Surrogate-model predictions

We ran estimated r2SCAN+rVV10 on tetragonal ZnGeAs2(101) on top of cubic BaSnO3(110) and found that its ideal work of separation (W_sep) is 0.9 J/m2.
We ran estimated r2SCAN+rVV10 on Ce(001) on RuB2(210) (ruthenium diboride structure) (remark: this method has passed no lab check, and failed one on pairs that react) and found that its separation work is 3.79 J/m2.